Within ML-HSE, the bromine self-interstitial in tetragonal Cs4OBr2 in I4/mmm (remark: further charges may be stable) is found to have a charge-state transition level (0/1-) referenced to the VBM of 0.55 eV.